Surrogate-model predictions

Formula & Method & Remark & Work of separation [J/m²] \\
\hline
film of CuPd(110) on Si-terminated CoSi(111) & ML-r2SCAN+rVV10 & this method has passed no lab check, and failed one on pairs that react & 3.55 \\
rock-salt ThP(100) with a cubic LaPd₃(111) overlayer & ML-r2SCAN+rVV10 & - & 1.82 \\
monoclinic MgWO₄(010) with a hcp Er(101̄1) overlayer & ML-r2SCAN+rVV10 & this method failed a lab check: work of separation & 2.22 \\
orthorhombic Ca₂Ge(100) with a hexagonal MoC(112̄0) overlayer & ML-r2SCAN+rVV10 & this method failed a lab check: work of separation & 1.8 \\
tetragonal Pt₃Ge(211) with a hexagonal SrAg₅(101̄0) overlayer & ML-r2SCAN+rVV10 & - & 2.68 \\
Im-3m Ta(110) on F-43m CdTe(110) & ML-r2SCAN+rVV10 & this method failed a lab check: work of separation & 1.89 \\
1T-PdTe₂(0001) with a hexagonal Ni₃N(0001) overlayer & ML-r2SCAN+rVV10 & - & 2.37 \\
spinel ZnCr₂O₄(100) with a cubic YPt₃(100) overlayer & ML-r2SCAN+rVV10 & this method failed a lab check: work of separation & 2.71 \\
body-centered tetragonal In(101) with a B2 HoRh(100) overlayer & ML-r2SCAN+rVV10 & - & 3.08 \\
cubic RuGe(100) with a cubic RbCl(100) overlayer & ML-r2SCAN+rVV10 & - & 0.75 \\
cubic Xe(111) with a hexagonal Ru₇B₃(0001) overlayer & ML-r2SCAN+rVV10 & this method failed a lab check: work of separation & 0.4 \\
CsCl-type NdCd(111) with a C15 MgCu₂(111) overlayer & ML-r2SCAN+rVV10 & - & 2.35 \\
monoclinic CuAl(112̄) with a fcc Ag(100) overlayer & ML-r2SCAN+rVV10 & - & 2.09 \\
rutile RuO₂(100) with a trigonal Sb₂Te(0001) overlayer & ML-r2SCAN+rVV10 & - & 0.78 \\
bcc Cs(100) with a tetragonal TiGa₃(001) overlayer & ML-r2SCAN+rVV10 & - & 0.64 \\
orthorhombic Ag₃PSe₄(010) with a cubic Ge(111) overlayer & ML-r2SCAN+rVV10 & - & 1.06 \\